Estimated by a model fitted to DFT

ML-estimated r2SCAN+rVV10 run on As (0001)/Ti2O (0001) interface finished: W_sep = 2.7 J/m²
ML-estimated r2SCAN+rVV10 run on Cu (100)/Zr (0001) interface finished: W_sep = 3.7 J/m²
ML-estimated r2SCAN+rVV10 run on V3Sb (110)/FeP2 (010) interface (remark: this method failed a lab check: work of separation) finished: W_sep = 5.1 J/m²
ML-estimated r2SCAN+rVV10 run on WC (10-10)/PdSi (111) interface finished: W_sep = 3.1 J/m²
ML-estimated r2SCAN+rVV10 run on P6/mmm ZrB2(0001) on P4/nmm SrTiN2(001) (remark: this method failed a lab check: work of separation) finished: W_sep = 1.3 J/m²
ML-estimated r2SCAN+rVV10 run on SrMoO4 (001)/Si3Ge (110) [diamond structure (100)] interface finished: W_sep = 1.5 J/m²
ML-estimated r2SCAN+rVV10 run on CoPt (100)/MgTe (10-10) interface (remark: this method failed a lab check: work of separation) finished: W_sep = 1.6 J/m²
ML-estimated r2SCAN+rVV10 run on Ti (0001)–Ta2O5 (111) interface (remark: this method failed a lab check: a work of adhesion's change between two substrates) finished: W_sep = 3.2 J/m²
ML-estimated r2SCAN+rVV10 run on Pm-3m Cu3Au(110) on Pnma Sb2S3(101) (remark: this method failed a lab check: work of separation) finished: W_sep = 1.4 J/m²
ML-estimated r2SCAN+rVV10 run on Bi2Te3 (0001)/CsAgO (110) interface finished: W_sep = 0.3 J/m²
ML-estimated r2SCAN+rVV10 run on ScPt3 (110)/Hf (0001) interface finished: W_sep = 6 J/m²
ML-estimated r2SCAN+rVV10 run on Nb2B3 (010)/PtCoO2 (11-20) interface finished: W_sep = 4.4 J/m²
ML-estimated r2SCAN+rVV10 run on TaB (001)/WN (0001) interface finished: W_sep = 6 J/m²
ML-estimated r2SCAN+rVV10 run on Pnma Ir2Si(100) on P63/mmc TiSe(10-10) finished: W_sep = 3.2 J/m²
ML-estimated r2SCAN+rVV10 run on P63/mmc Os(0001) on Pbam Y4C5(110) finished: W_sep = 3 J/m²
ML-estimated r2SCAN+rVV10 run on Ra (110)/NiSi2 (111) interface finished: W_sep = 1.6 J/m²
ML-estimated r2SCAN+rVV10 run on Mo2C (101)/TiH2 (101) interface finished: W_sep = 3.1 J/m²
ML-estimated r2SCAN+rVV10 run on Ta2C (0001)/TiSe2 (0001) interface finished: W_sep = 2.3 J/m²
ML-estimated r2SCAN+rVV10 run on TiRu (100)/InOF (011) interface (remark: this method failed a lab check: work of separation) finished: W_sep = 3.6 J/m²
ML-estimated r2SCAN+rVV10 run on Cu (100)/PbSe (100) interface (remark: this method failed a lab check: work of separation) finished: W_sep = 1.4 J/m²
ML-estimated r2SCAN+rVV10 run on Co (0001)–Re-terminated ReB2 (0001) interface (remark: this method has passed no lab check, and failed one on pairs that react) finished: W_sep = 5.2 J/m²
ML-estimated r2SCAN+rVV10 run on Mg4Nb2O9 (0001)/rhombohedral Ga2O3 (0001) interface finished: W_sep = 2.6 J/m²
ML-estimated r2SCAN+rVV10 run on Y3Ge4 (001)/ScAlN2 (100) [wurtzite (11-20)] interface (remark: this method failed a lab check: work of separation) finished: W_sep = 1.8 J/m²
ML-estimated r2SCAN+rVV10 run on CuZn(110) on Hf-ended HfB2(0001) (aluminium diboride structure) (remark: this method has passed no lab check, and failed one on pairs that react) finished: W_sep = 3.8 J/m²
ML-estimated r2SCAN+rVV10 run on Nb3Ge (100)/BaH2 (100) interface (remark: this method failed a lab check: work of separation) finished: W_sep = 1.7 J/m²
ML-estimated r2SCAN+rVV10 run on R-3m Sb(0001) on R-3m Ti5Al2C3(0001) finished: W_sep = 2.1 J/m²
ML-estimated r2SCAN+rVV10 run on CuAu (101)–Nb2O5 (111) interface (remark: this method failed a lab check: a work of adhesion's change between two substrates) finished: W_sep = 0.7 J/m²
ML-estimated r2SCAN+rVV10 run on LuIr2 (100)/Sr2Si (001) interface (remark: this method failed a lab check: work of separation) finished: W_sep = 2.6 J/m²
ML-estimated r2SCAN+rVV10 run on Ti5Al2C3 (0001)/GdAlO3 (100) interface (remark: this method failed a lab check: work of separation) finished: W_sep = 2.6 J/m²
ML-estimated r2SCAN+rVV10 run on I41/a BaMoO4(112) on P21/c ZnAs2(100) finished: W_sep = 0.6 J/m²
ML-estimated r2SCAN+rVV10 run on Ta (110)–Sc-terminated ScB2 (0001) interface (remark: this method has passed no lab check, and failed one on pairs that react) finished: W_sep = 3.6 J/m²
ML-estimated r2SCAN+rVV10 run on NdCd (111)/MoSi2 (001) interface finished: W_sep = 2.7 J/m²